A fitted model's guesses for real and hypothetical materials.

Calculations on amorphous H42Co58 at 1.691 g/cm³ with ML-r2SCAN+rVV10 (remark: a learned potential made the glass) yield a Young's modulus of 107 GPa.
Calculations on amorphous Sb₄₆Te₁₀Se₄₄ (at.%) with ML-r2SCAN+rVV10 (remark: a learned potential made the glass) yield a Young's modulus of 20.5 GPa.
Calculations on amorphous (ZnO)₀.₈₉₅(Al₂O₃)₀.₁₀₅ with ML-r2SCAN+rVV10 (remark: a learned potential made the glass) yield a Young's modulus of 93 GPa.
Calculations on amorphous Ge₂₄Sb₅₃Te₂₃ (at.%) with ML-r2SCAN+rVV10 (remark: a learned potential made the glass) yield a Young's modulus of 32.7 GPa.
With ML-r2SCAN+rVV10, we obtain for amorphous W₂₈Si₅₅As₁₇ (at.%) (remark: a learned potential made the glass) a Young's modulus of 140 GPa.
Calculations on amorphous (GeO₂)₀.₅₉(HfO₂)₀.₄₁ with ML-r2SCAN+rVV10 (remark: a learned potential made the glass) yield a Young's modulus of 85 GPa.
With ML-r2SCAN meta-GGA, we obtain for W₆₂Hf₂₄Ti₁₄ glass (at.%) (remark: a learned potential made the glass; the modulus is about 15% above a fully relaxed glass's) a Young's modulus of 149 GPa.
Calculations on amorphous Ta47Ni33Sn20 oxide with ML-r2SCAN+rVV10 (remark: a learned potential made the glass) yield a Young's modulus of 106 GPa.
With ML-r2SCAN+rVV10, we obtain for amorphous C65Si20N15 at 3.153 g/cm³ (remark: a learned potential made the glass) a Young's modulus of 410 GPa.
Calculations on amorphous La45Cr32Y23 oxide with ML-r2SCAN+rVV10 (remark: a learned potential made the glass) yield a Young's modulus of 75 GPa.
With ML-r2SCAN+rVV10, we obtain for amorphous (SiO₂)₀.₆₂₇(Na₂O)₀.₁₆₃(La₂O₃)₀.₁₄₄(CaO)₀.₀₆₅ (remark: a learned potential made the glass) a Young's modulus of 64 GPa.
With ML-r2SCAN+rVV10, we obtain for amorphous Mo49Y29B22 oxide (remark: a learned potential made the glass) a Young's modulus of 58 GPa.
With ML-r2SCAN meta-GGA, we obtain for Fe₇₀Co₁₇W₁₃ glass (at.%) (remark: a learned potential made the glass; the modulus is about 15% above a fully relaxed glass's) a Young's modulus of 164 GPa.
With ML-r2SCAN+rVV10, we obtain for amorphous Zr33Si43Se24 (remark: a learned potential made the glass) a Young's modulus of 88 GPa.
With ML-r2SCAN+rVV10, we obtain for amorphous B43Mg22Al21Si14 oxide (remark: a learned potential made the glass) a Young's modulus of 73 GPa.
With ML-r2SCAN+rVV10, we obtain for amorphous (B₂O₃)₀.₃₅₆(SiO₂)₀.₅₁₉(K₂O)₀.₁₂₆ (remark: a learned potential made the glass) a Young's modulus of 32.4 GPa.
With ML-r2SCAN+rVV10, we obtain for amorphous (ZnO)₀.₅₈(SiO₂)₀.₂₃(ZrO₂)₀.₁₉ (remark: a learned potential made the glass) a Young's modulus of 94 GPa.
Calculations on amorphous Sr₀.₄₉Si₀.₂₉Zr₀.₂₂O₁.₃₁₅N₀.₁₃ with ML-r2SCAN+rVV10 (remark: a learned potential made the glass) yield a Young's modulus of 73 GPa.
With ML-r2SCAN+rVV10, we obtain for amorphous (In₂O₃)₀.₅₂₇(SnO₂)₀.₃₉₇(TiO₂)₀.₀₇₆ (remark: a learned potential made the glass) a Young's modulus of 113 GPa.
With ML-r2SCAN+rVV10, we obtain for amorphous Zn₇As₂₅Sb₃₉Te₂₉ (at.%) (remark: a learned potential made the glass) a Young's modulus of 28.4 GPa.
Calculations on amorphous (ZnO)₀.₆₆(ZrO₂)₀.₃₄ with ML-r2SCAN+rVV10 (remark: a learned potential made the glass) yield a Young's modulus of 106 GPa.
With ML-r2SCAN meta-GGA, we obtain for Co₈₃Zn₁₃C₄ glass (at.%) (remark: a learned potential made the glass; the modulus is about 15% above a fully relaxed glass's) a Young's modulus of 140 GPa.
Calculations on amorphous Si₁₃Sb₂₃S₆₄ (at.%) with ML-r2SCAN+rVV10 (remark: a learned potential made the glass) yield a Young's modulus of 16.2 GPa.
With ML-r2SCAN+rVV10, we obtain for amorphous ZnO₀.₃₀₈N₀.₄₆₂ (remark: a learned potential made the glass) a Young's modulus of 88 GPa.